According to ML-DFT (r2SCAN), La2Pd5Au12 [I4/mmm] has a ħω_p of 3.92 eV. At the ML-DFT (r2SCAN) level, Au₃Ni₅Al₈Hf₂La [No. 139] shows a ħω_p of 3.72 eV. At the ML-DFT (r2SCAN) level, Cu2AgAu2Mn2 [C2/m] shows a ħω_p of 5.37 eV. According to ML-DFT (r2SCAN), ScRu2Ga [Fm-3m] has a ħω_p of 5.49 eV. According to ML-DFT (r2SCAN), Sn₃Mg₂Sr₂ [No. 12] has a ħω_p of 2.48 eV. At the ML-DFT (r2SCAN) level, SiRu₂PbO₈ [No. 82] shows a ħω_p of 1.06 eV. According to ML-DFT (r2SCAN), AlV₃ [No. 11] has a ħω_p of 2.02 eV. At the ML-r²SCAN+rVV10 level, MgPdBi2 [Cmmm] shows a ħω_p of 5.49 eV. At the ML-DFT (r2SCAN) level, Rh₅Ga₅Co₂ [No. 12] shows a ħω_p of 3.52 eV. According to ML-DFT (r2SCAN), Pt₆SnGa₇Nd₃ [No. 123] has a ħω_p of 4.55 eV. According to ML-DFT (r2SCAN), Ir₂Pd₃V [No. 65] has a ħω_p of 4.52 eV. According to ML-DFT (r2SCAN), Rh₃ScY₂ [No. 123] has a ħω_p of 4.55 eV.